Machine-learning estimates, not calculations

1. Pm-3m HfRu(100) with a Pm-3m AuZn(110) overlayer: ML-r2SCAN+rVV10 W_sep 3.45 J m-2
2. I4/mcm Nb5Si3(101) on Cmcm Fe3Al2Si4(010): ML-r2SCAN+rVV10 W_sep 3.65 J m-2
3. I41/amd YVO4(110) on Pnnm InS(101): ML-r2SCAN+rVV10 W_sep 0.71 J m-2
4. Fm-3m Ag(110) on P-4m2 InGaAs2(112) [zincblende (110)]: ML-r2SCAN+rVV10 (remark: this method failed a lab check: work of separation) W_sep 1.2 J m-2